* Pt(100) contact to PdS₂ monolayer: ML-r2SCAN+rVV10 with HSE06 band edges (remark: this method failed a lab check) electron barrier 0.73 eV
* Rh(111) contact to MoSSe monolayer (S side down): ML-r2SCAN+rVV10 with HSE06 band edges (remark: this method failed a lab check) electron barrier 0.74 eV